SrHfO3/LaY0.25Al0.75O3 interface, coherently strained to (001)-oriented PbSnO3; an ML model of a dielectric-dependent hybrid + SOC (remark: this method failed a lab check); valence-band edge of the first layer above that of the second layer -0.5 eV
Ag0.5K0.5SbO3/BaTiO3 interface, coherently strained to (001)-oriented KTa0.25Nb0.75O3; an ML model of a dielectric-dependent hybrid + SOC (remark: this method failed a lab check); valence-band edge of the first layer above that of the second layer 0.1 eV
BaSnO3/KNbO3 interface, coherently strained to (001)-oriented CaSnO3; an ML model of a dielectric-dependent hybrid + SOC (remark: this method failed a lab check); valence-band edge of the first layer above that of the second layer -0.6 eV
β-Al1.25In0.25Ga0.5O3/β-In0.25Al0.75YO3 interface, coherently strained to (010)-oriented β-Al0.75In0.5Ga0.75O3; an ML model of a dielectric-dependent hybrid + SOC (remark: this method failed a lab check); valence-band edge of the first layer above that of the second layer -0.1 eV